# ML estimates for materials that may not exist

[ML-r²SCAN shifted to the HSE06 gap] SrCa8Mg3O12 (Ia-3d): Abbe number (ν_d) = 44
[ML-r²SCAN+rVV10 shifted to the HSE06 gap] CsNaHfCl6 (P-31c): Abbe number (ν_d) = 36
[ML-r²SCAN+rVV10 shifted to the HSE06 gap] ZnGa2Ge4TeSe13 (Pbca): Abbe number (ν_d) = 7
[ML-r²SCAN+rVV10 shifted to the HSE06 gap] C26H20CoN10In2 (C2/m, #12): Abbe number (ν_d) = 37
[ML-r²SCAN shifted to the HSE06 gap+SOC] As2O6Zn3 (P-1, #2): Abbe number (ν_d) = 30
[ML-r²SCAN shifted to the HSE06 gap] strontium calcium zinc oxide SrCaZnO3 (Imm2, #44): Abbe number (ν_d) = 32
[ML-r²SCAN shifted to the HSE06 gap] MoO6SbSc (P4_2nm, #102): Abbe number (ν_d) = 13
[ML-r²SCAN+rVV10 shifted to the HSE06 gap] PPbRbS4 (Pnma, #62): Abbe number (ν_d) = 14
[ML-r²SCAN+rVV10 shifted to the HSE06 gap] RbNa2CuSe2 (I4/mmm): Abbe number (ν_d) = 15
[ML-r²SCAN+rVV10 shifted to the HSE06 gap] cesium silver indium chloride CsAg2InCl6 (R3, #146): Abbe number (ν_d) = 28
[ML-r²SCAN shifted to the HSE06 gap] Ge6La3O24Sc3W (P2_1/c, #14): Abbe number (ν_d) = 38
[ML-r²SCAN+U shifted to the HSE06 gap] Li2UF6 (P321): Abbe number (ν_d) = 67
[ML-r²SCAN shifted to the HSE06 gap] cesium fluoride CsF4 (P2_1/c, #14): Abbe number (ν_d) = 14
[ML-r²SCAN+rVV10 shifted to the HSE06 gap] C14H14ClB (P-1, #2): Abbe number (ν_d) = 21
[ML-r²SCAN+rVV10 shifted to the HSE06 gap] Se16H14N2O3S2 (P-1): Abbe number (ν_d) = 7
[ML-r²SCAN+rVV10 shifted to the HSE06 gap] C16H28CoF10O10 (P-1): Abbe number (ν_d) = 67
[ML-r²SCAN shifted to the HSE06 gap+SOC] ordered KI0.2Cl0.8 (I4/mmm, #139): Abbe number (ν_d) = 40
[ML-r²SCAN+U+rVV10 shifted to the HSE06 gap] Br3CsF4Mo3 (P-31c, #163): Abbe number (ν_d) = 17
[ML-r²SCAN+rVV10 shifted to the HSE06 gap] C14H19NO5 (P1, #1): Abbe number (ν_d) = 34
[ML-r²SCAN+rVV10 shifted to the HSE06 gap] C22H32N4O4 (P-1, #2): Abbe number (ν_d) = 32
[ML-r²SCAN shifted to the HSE06 gap] Ag2Zn2SiO5 (P1): Abbe number (ν_d) = 17
[ML-r²SCAN shifted to the HSE06 gap] O3Rb3SV (R3c, #161): Abbe number (ν_d) = 21
[ML-r²SCAN shifted to the HSE06 gap] Ga4HgK3O14RbV2 (P2_1, #4): Abbe number (ν_d) = 32
[ML-r²SCAN+rVV10 shifted to the HSE06 gap] BH8N (Pma2, #28): Abbe number (ν_d) = 59